Surrogate-model predictions

C2221 Y3TaO7(100) on Ama2 Sr2SnS4(100) by surrogate r²SCAN+rVV10 -> separation work 1.32 J m⁻²
P63/mmc MoSe2(0001) on R-3m RbNdSe2(0001) by surrogate r²SCAN+rVV10 -> separation work 0.29 J m⁻²
α-Ti₃SiC₂(0001) on a cubic YH₂(111) substrate by surrogate r²SCAN+rVV10 -> separation work 2.39 J m⁻²
Fm-3m Cu(100) on Im-3m Fe(110) by surrogate r²SCAN+rVV10 -> separation work 3.57 J m⁻²
fcc Al(100) on a CsCl-type ThTe(110) substrate by surrogate r²SCAN+rVV10 -> separation work 1.66 J m⁻²
spinel ZnRh₂O₄(100) on a cubic MgSe(100) substrate by surrogate r²SCAN+rVV10 -> separation work 1.34 J m⁻²
Na(110) on Si-ended Mo3Si(110) (A15 structure) by surrogate r²SCAN+rVV10 (remark: this method has passed no lab check, and failed one on pairs that react) -> ideal work of separation (W_sep) 1.45 J m⁻²
C15 HfMo₂(100) on a rhombohedral Ni₃S₂(101̄1) substrate by surrogate r²SCAN+rVV10 -> separation work 3.56 J m⁻²
hexagonal AlN(101̄0) on a paraelectric BaAl₂O₄(101̄0) substrate by surrogate r²SCAN+rVV10 -> separation work 3.27 J m⁻²
fcc Pb(111) on a hexagonal Pm(0001) substrate by surrogate r²SCAN+rVV10 -> separation work 1.81 J m⁻²
cubic InP(100) on a tetragonal BaTiO₃(100) substrate by surrogate r²SCAN+rVV10 -> separation work 1.22 J m⁻²
tetragonal Nb₃Si₂(110) on a fcc Al(100) substrate by surrogate r²SCAN+rVV10 -> separation work 3.28 J m⁻²